A fitted model's guesses for materials that may not exist (not simulated directly)

Calculations on trigonal Al$_{7}$P$_{5}$Se$_{3}$ (P3m1) with ML-HSE06 with spin-orbit coupling where it matters, averaged at 300 K, over all directions yield a mean hole mass in HSE06 of 0.96 mₑ.
Calculations on monoclinic Y$_{2}$Ti$_{3}$GePd$_{2}$O$_{14}$ (C2) with ML-r²SCAN+U yield a hole mass of 9.1 m_e.
Calculations on triclinic LaBi$_{7}$Ti$_{6}$O$_{24}$ (P1) with ML-r2SCAN yield a hole mass of 4.4 m_e.
Calculations on rhombohedral CdNiF$_{6}$ (R$\bar{3}$) with ML-r²SCAN+U yield a hole mass of 5.0 m_e.
Calculations on orthorhombic Sn$_{2}$SBr$_{2}$ (Cmcm) with ML-r²SCAN+rVV10 yield a hole mass of 0.60 m_e.
With ML-r2SCAN, we obtain for triclinic Ba$_{2}$USbP$_{6}$O$_{22}$ (P$\bar{1}$) a hole mass of 24.8 m_e.
Calculations on Li2BaZn2Se4 (C2/m) with ML-r²SCAN+rVV10 yield a hole mass of 0.77 m_e.
With ML-r2SCAN, we obtain for K2InGaO4 (I-4) a hole mass of 3.14 m_e.